compound & space group & system & method & remark & result \\
\hline
BaSrNa₂S₂F₂ & P1, triclinic & - & ML-r²SCAN & - & valence-band hole effective mass 2.05 m_0 \\
Li₄CuGaSe₄ & P1̄, triclinic & - & ML-r²SCAN & - & modulus of elasticity in shear 19.3 GPa \\
BiMo/hafnium oxide & - & - & ML-r²SCAN & a learned potential made the glass & unrelaxed work of separation 0.22 J/m2 \\
Ge₃Pt₁₂Zn & P4/mmm, tetragonal & - & ML-r²SCAN & - & heat of formation -0.31 eV atom⁻¹ \\
a-Sb₈Si₄₅Sn₂₈Te₁₉ & - & - & ML-r²SCAN with HSE06's shift & a learned potential made the glass; this method failed a lab check & predicted Tauc bandgap E_g 0.43 eV \\
a-Si₀.₆Ga₀.₄O₁.₈ & - & - & ML-r²SCAN with HSE06's shift & a learned potential made the glass; this method failed a lab check & predicted Tauc bandgap E_g 4.78 eV \\
Fe₆Ga₂B & P3̄m1, trigonal & - & ML-GGA-PBEsol & - & predicted band gap E_g 0.00 eV \\
Pm-3m VRh3(100) on Pnma Sb2Se3(100) & - & - & ML-r²SCAN+rVV10 with HSE06 band edges & this method failed a lab check & n-type barrier height 0.79 eV \\
Sn & Fm3̄m, cubic & Ag in dilute solid solution & ML-r²SCAN & - & heat of solution ΔH_sol from the pure element 0.40 eV \\
Y₄Si₂O₇S₃ & I4₁/amd, tetragonal & hafnium at the yttrium position & ML-r²SCAN with HSE06 band edges & further charges may be stable & (0/+) thermodynamic transition level above the valence band edge 3.08 eV \\
junction between AlGaSb (Al content 93.75%) and In₀.₁₈₇₅Al₀.₇₅Ga₀.₀₆₂₅As grown on In₀.₉₃₇₅Al₀.₀₆₂₅As(001) & - & - & ML-HSE06 with spin–orbit coupling & this method failed a lab check & electron barrier from Al₀.₉₃₇₅Ga₀.₀₆₂₅Sb into In₀.₁₈₇₅Al₀.₇₅Ga₀.₀₆₂₅As -0.45 eV \\
tungsten diselenide monolayer in contact with rhodium(100) & - & - & ML-r²SCAN+rVV10 with HSE06 band edges & this method failed a lab check & n-type barrier height 0.96 eV \\
a-Hf₀.₆₉Ba₀.₁₂Si₀.₁Al₀.₀₉O₁.₈₃₅ & - & - & ML-r²SCAN with HSE06's shift & a learned potential made the glass; this method failed a lab check & predicted Tauc bandgap E_g 5.65 eV \\
RbSc₅Te₈ & C2/m, monoclinic & - & ML-r²SCAN+rVV10 & - & bulk modulus K 34.0 GPa \\
Ni₃W/hafnium oxide & - & - & ML-r²SCAN & a learned potential made the glass; this method failed a lab check & gate electrode EWF 4.22 eV \\
(1 0 1) Zr₆Nb₉Ag₄Ge₈ surface & Pnma, orthorhombic & - & ML-r²SCAN & - & workfunction 4.00 eV \\